Estimates for ideal, clean interfaces

* tetragonal NbAs(101)/rhombohedral NaYS2(0001): estimated r2SCAN+rVV10 (remark: this method failed a lab check: work of separation) ideal work of separation (W_sep) 0.32 J/m²